Values estimated by a neural network for known or invented materials (not first-principles results):

SrPd2Bi2 (P4/nmm) | ML-r2SCAN+rVV10 | N(E_F) 0.468 per eV per atom